ML-r²SCAN gives ordered Mo3Al0.5Ga0.5 [Pm-3] a reflectance (450 nm) of 58.6 %.
ML-r²SCAN gives BaRhPt2 [R-3m] a reflectance (450 nm) of 54.7 %.
ML-r²SCAN predicts that Y6CoGa2 [Amm2] has a reflectance (450 nm) of 46.7 %.
ML-r²SCAN predicts that Ce6Hf2Mo [P6222] has a reflectance (450 nm) of 61.3 %.
ML-r²SCAN predicts that CaLaMgAg [F-43m] has a reflectance (450 nm) of 50.0 %.
ML-r²SCAN predicts that Ca6La3B2Sb9Pd2 [P4mm] has a reflectance (450 nm) of 39.7 %.
ML-r²SCAN gives CrSi4 [P3_121] a reflectance (450 nm) of 53.9 %.
ML-r²SCAN predicts that VNiRh6 [P-3c1] has a reflectance (450 nm) of 74.4 %.
ML-r²SCAN gives BaCa2Ga4 [Immm] a reflectance (450 nm) of 42.8 %.
ML-r²SCAN predicts that ZnCoRhPt [Pmmm] has a reflectance (450 nm) of 60.1 %.
ML-r²SCAN predicts that MgTi4Mn6In [I-42m] has a reflectance (450 nm) of 48.3 %.
ML-r²SCAN gives ScPtPdAl2 [I4mm] a reflectance (450 nm) of 48.1 %.
ML-r²SCAN predicts that V5Au2Si [I4/mcm] has a reflectance (450 nm) of 55.0 %.
ML-r²SCAN gives BiCuAsF [P4/nmm] a reflectance (450 nm) of 52.3 %.
ML-r²SCAN gives SrZn3Cd6IrPd10 [P-6m2] a reflectance (450 nm) of 54.1 %.
ML-r²SCAN predicts that LuHfIr2 [P4/mmm] has a reflectance (450 nm) of 39.4 %.